Estimated by a model fitted to DFT

{"compound": "monoclinic HfO2", "space_group": "P21/c", "system": "C on Hf's site next to Lu on Hf's site", "method": "ML-hybrid DFT (HSE06)", "E_bind ((C_Hf–Lu_Hf)⁰ formed from C_Hf⁺ + Lu_Hf⁻, > 0 is attractive) [eV]": 0.78}
{"compound": "α-aluminum oxide", "space_group": "R3̄c", "system": "Ge–B defect pair (Ge_Al–B_Al)", "method": "ML-predicted hybrid DFT (HSE06)", "remark": "shallow levels aren't counted", "E(3-/5-) - E_VBM [eV]": 8.03}
{"compound": "InP", "space_group": "F-43m", "system": "Cr migration by the interstitial mechanism, zinc-blende, charge 0", "method": "ML-predicted DFT (r2SCAN)", "migration barrier [eV]": 0.78}
{"compound": "zinc-blende GaP", "space_group": "F-43m", "system": "N on P's site next to Y on Ga's site", "method": "ML-hybrid DFT (HSE06)", "E_bind (neutral defects, > 0 is attractive) [eV]": 0.61}